## junction between InxGa1−xAs (x = 0.25) and In0.875Al0.0625Ga0.0625P on GaAs(001)
ML-HSE06 + spin-orbit coupling results
remark: this method failed a lab check
conduction band offset (In0.875Al0.0625Ga0.0625P relative to In0.25Ga0.75As): 0.19 eV

## monolayer BiOI on Cd(10-10)
ML-r2SCAN+rVV10 results
unrelaxed work of separation W_sep: 0.30 J/m2

## Fe (110)/Mg-ended KMgF3 (001) interface
ML-r2SCAN+rVV10 with HSE06 band edges results
Schottky barrier Φn: 4.21 eV

## orthorhombic Sc2AlB6 (space group Pbam, #55)
ML-GGA-PBEsol results
bulk resistivity at room temperature: 13.5 μΩ cm

## monoclinic CdSeO4·H2O (space group P21/c, #14)
ML-r2SCAN meta-GGA results
remark: without LO-TO splitting
top zone-centre optical mode: 3358 cm⁻¹

## Cs6Tl3Ge16Bi2P11 (space group R-3), (01-15) surface, from the bulk band edges
ML-HSE06 hybrid DFT results
E_vac − E_VBM: 3.89 eV

## P-3m1 CaZn2As2 (0001) deposited on P42/nmc ZrO2 (100), coincidence cell 2
ML-r2SCAN+rVV10 results
remark: this method failed a lab check
work of separation: 1.00 J/m2

## Pnnm CuSe2 (001) deposited on F-43m ZnS (110)
ML-r2SCAN+rVV10 results
remark: this method failed a lab check
work of separation: 0.41 J/m2

## (001) orthorhombic TiMnSi surface (space group Pnma, #62)
ML-r2SCAN meta-GGA results
surface energy: 2.41 J/m2

## monoclinic LaMgMnSnO6 (space group Pc, #7)
ML-HSE06, on the structure from r2SCAN+U results
high-frequency relative permittivity: 4.33

## triclinic TmHfScSnTe6 (space group P-1, #2)
ML-r2SCAN+rVV10 results
remark: without LO-TO splitting
top zone-centre optical mode: 207 cm⁻¹

## triclinic Rb13In3As10P2 (space group P1, #1)
ML-r2SCAN+rVV10 results
effective mass of holes: 4.7 m_0